A fitted model's guesses for possibly hypothetical materials (not calculations)

ML-r2SCAN with HSE06 band edges gives substitutional Si on the Ga site (Si_{Ga}) in cubic Ga2 O4 Pb1 in Fd-3m (at the chemical potential limit most favorable to the defect) (remark: further charges may be stable) a formation energy (EF = Eg/2) of 1.0 eV. ML-r2SCAN+rVV10 gives ML PtS2 on a Co(10-10) electrode an unrelaxed W_sep of 2.1 J m-2. ML-r2SCAN+rVV10 predicts that Ta2In6Sb3Se10 in C2/m has an estimated E_gap of 0.0 eV. ML-RPBE gives the (110) surface of Rh3Be in I-42d a RPBE adsorption energy of H of -0.5 eV. ML-r2SCAN predicts that hexagonal Al3 Se1 Zr5 in P6_3/mcm (remark: without LO-TO splitting) has a highest optical phonon frequency at Γ of 386 cm⁻¹. ML-r2SCAN+rVV10 predicts that a film of La(111) on KBr(001) (remark: this method failed a lab check) has a work of separation of 0.4 J m-2. ML-HSE06 predicts that Se on Cl's site in KZn2(BO3)Cl2 in R32 (remark: further charges may be stable) has an E(0/1-) - E_VBM of 3.1 eV. ML-r2SCAN+rVV10 with HSE06 band edges predicts that trigonal HfSe2(0001) deposited on orthorhombic PdS2(001) has a band offset VBM(HfSe2) − VBM(PdS2) of -0.4 eV. ML-r2SCAN predicts that melt-quenched amorphous Si0.58Mg0.35Al0.07O1.615 (remark: a learned potential made the glass) has a DC dielectric constant of 6.2. ML-r2SCAN+rVV10 with HSE06 band edges predicts that ML WSSe (S side down) on a Cu3Au(111) electrode (remark: this method failed a lab check) has an n-type Schottky barrier of 0.5 eV. ML-r2SCAN gives triclinic K6 Ni1 O8 Si2 in P-1 (remark: without LO-TO splitting) a highest optical phonon frequency at Γ of 953 cm⁻¹. ML-r2SCAN+U and HSE06 predicts that BiInGe2O7 in P63/mmc has an optical permittivity ε_opt of 3.9. ML-r2SCAN predicts that a neutral vacancy on the Zn sublattice (V_{Zn}) in tetragonal Ir1 Pd6 Zn2 in I4/m (Zn-rich growth conditions) has an E_f of 2.4 eV. ML-r2SCAN+rVV10 predicts that amorphous In2O3-GeO2-HfO2 (37 mol% GeO2 and 14.8 mol% HfO2, balance In2O3) (remark: a learned potential made the glass) has an elastic modulus (E) of 103 GPa. ML-r2SCAN gives the (21-31) surface plane of rhombohedral In4 Li3 Y1 in R32 a ΔE_F* (r2SCAN) of -2.5 eV. ML-HSE06 on a learned potential's paths predicts that Ca hopping between interstitial positions in trigonal Ca1 O6 W1 Zr1 in P-31c (ion charge: 2, path: the easiest) has a diffusion energy barrier of 1.2 eV. ML-r2SCAN+rVV10 gives Fm-3m Al(100) on R-3m BaSiF6(11-20) (remark: this method failed a lab check) a work of separation of 0.2 J m-2. ML-r2SCAN+rVV10 gives tetragonal Al1 Br1 Ca2 O3 in P4/nmm a conduction-band effective mass of 0.5 m₀. ML-r2SCAN+rVV10 predicts that tetragonal As1 C1 Ti2 in I-42d has an estimated E_gap of 0.0 eV. ML-r2SCAN gives the (021) surface of KInMo2O8 in Pnma a surface energy γ of 0.4 J m-2. ML-HSE06 + spin-orbit coupling gives the InAs–In0.9375Al0.0625As0.6875Sb0.3125 heterointerface grown on AlAs0.375Sb0.625(001) (remark: this method failed a lab check) a band offset CBM(In0.9375Al0.0625As0.6875Sb0.3125) − CBM(InAs) of 0.2 eV. ML-r2SCAN predicts that NiLu deposited on a-ZrO2 (remark: a learned potential made the glass) has a rigid work of separation of 3.7 J m-2. ML-r2SCAN gives Y2Sc3Ir2 in C2/m a bulk modulus K of 79 GPa. ML-r2SCAN gives triclinic Cu4 La2 Pd3 Rh1 in P1 a formation enthalpy of -0.4 eV per atom. ML-r2SCAN+rVV10 with HSE06 band edges predicts that cubic BeSe(100) deposited on tetragonal BaS3(001) has a band offset VBM(BeSe) − VBM(BaS3) of 0.5 eV. ML-r2SCAN with HSE06 band edges predicts that substitutional Eu on the Mg site (Eu_{Mg}) in tetragonal Al2 Ge1 Mg1 N4 in I-42m (remark: further charges may be stable) has an E(1+/0) - E_VBM of 2.6 eV. ML-r2SCAN+rVV10 with HSE06 band edges predicts that Bi on Y's site in Cs3YBi2 in Ibam (in the growth that favours it most) (remark: further charges may be stable) has a formation energy (EF = Eg/2) of 1.2 eV. ML-r2SCAN with hybrid band edges gives an a-DyO1.09N0.27/Ga2AsP stack (remark: a learned potential made the glass; this method failed a lab check; 4f levels left out) a band offset CBM(Dy1O1.09N0.27) − CBM(Ga2AsP) of 1.0 eV. ML-r2SCAN gives tetragonal Al5 Ir6 Zn5 in P4/mmm a shear elastic modulus of 92 GPa. ML-r2SCAN+rVV10 predicts that a film of Pt3Sn(111) on YF3(010) (remark: this method failed a lab check) has a work of separation of 0.4 J m-2. ML-r2SCAN gives a NbGe2 contact on ZnO(000-1) an interfacial energy of 1.1 J m-2. ML-r2SCAN gives a neutral vacancy on the Ir sublattice (V_{Ir}) in tetragonal Ir1 W2 Zr3 in P4/mmm (Ir-rich growth conditions) an E_f of 2.6 eV.